Estimates from a network trained on simulations for materials that may not exist (not first-principles results):

Calculations on gold(111) (Fm-3m) covered by tantalum(110) (Im-3m), fit 3 with ML-r²SCAN+rVV10 yield a work function of the film minus that of the substrate of -0.31 eV. With ML-r²SCAN+rVV10, we obtain for the neutral V(Ag) defect in tetragonal CdAg2GeTe4 [#82] a change in total cell magnetization due to one vacancy of -0.001 Bohr magnetons. Calculations on CoPSe [Pbca] with ML-r²SCAN+rVV10 yield a C33 of 315 GPa. With ML-r2SCAN, we obtain for Na2CdSnSb2Ru [C2] (at 300 K) a constant-volume heat capacity of 1.59 MJ/(m³ K). With ML-HSE06, we obtain for monoclinic Ru3Sr2O8 [#12] an optical anisotropy Δn of 0.702. With ML-r²SCAN+rVV10, we obtain for orthorhombic SnTlLa [#63] a mean atomic volume of 30.1 Å^3/atom. Calculations on monoclinic IrCs4SeS2 [#10] with ML-r2SCAN yield an atomisation energy per atom of 3.28 eV/atom. Calculations on LaPd2Si [Pmm2] with ML-r2SCAN yield a wavelength of the dip in reflectivity of 480 nm. With ML-r2SCAN, we obtain for orthorhombic Ga2NiS4 [#74] a phonon contribution to the Helmholtz free energy (T = 600 K) of -107 meV per atom. With ML-r²SCAN shifted to the HSE06 gap, we obtain for tetragonal NpInLiS4 [#85] a long-wavelength Δn of 0.094. Calculations on rhombohedral Be15ZnO16 [#160] with ML-r2SCAN yield a binding energy of the hole polaron of 419 meV. With ML-r²SCAN+rVV10 and r²SCAN, we obtain for monoclinic AgBiBaTe2Se [#5] a Fröhlich α (holes) of 1.52.